{"formula": "BrClF10", "sg": "P212121", "xc": "ML-HSE06", "estimated band gap Eg [eV]": 5.09}
{"formula": "Li2In5As3Te4", "sg": "I-4m2", "xc": "ML-HSE06", "estimated band gap Eg [eV]": 1.12}
{"formula": "BaUTe4", "sg": "C2/m", "xc": "ML-HSE06", "estimated band gap Eg [eV]": 0.00}
{"formula": "RbCu7Ga7MoF32", "sg": "P1", "xc": "ML-HSE06", "estimated band gap Eg [eV]": 0.86}
{"formula": "KBi(HfO3)2", "sg": "C2/c", "xc": "ML-HSE06", "estimated band gap Eg [eV]": 4.59}
{"formula": "AgPtAuO4", "sg": "P2/m", "xc": "ML-HSE06", "estimated band gap Eg [eV]": 1.44}
{"formula": "SrSb2B4O12", "sg": "Cmcm", "xc": "ML-HSE06", "estimated band gap Eg [eV]": 5.37}
{"formula": "Lu2S2BrCl", "sg": "Cm", "xc": "ML-HSE06", "estimated band gap Eg [eV]": 3.79}
{"formula": "SnTiO4", "sg": "P-1", "xc": "ML-HSE06", "estimated band gap Eg [eV]": 4.27}
{"formula": "Li2CaGeO4", "sg": "Pmn2_1", "xc": "ML-HSE06", "estimated band gap Eg [eV]": 5.98}
{"formula": "Ra2U3O11", "sg": "Cm", "xc": "ML-HSE06", "estimated band gap Eg [eV]": 3.66}
{"formula": "BiAuS3", "sg": "Pnma", "xc": "ML-HSE06+D3", "estimated band gap Eg [eV]": 1.08}
{"formula": "La2ZnNbS5", "sg": "Cmc2_1", "xc": "ML-HSE06", "estimated band gap Eg [eV]": 0.46}
{"formula": "CrGeNbN4", "sg": "P4_122", "xc": "ML-HSE06", "estimated band gap Eg [eV]": 1.32}
{"formula": "AgCuSn2Se4", "sg": "Fmm2", "xc": "ML-HSE06", "estimated band gap Eg [eV]": 0.00}
{"formula": "PbSn7O16", "sg": "P-6", "xc": "ML-HSE06", "estimated band gap Eg [eV]": 2.23}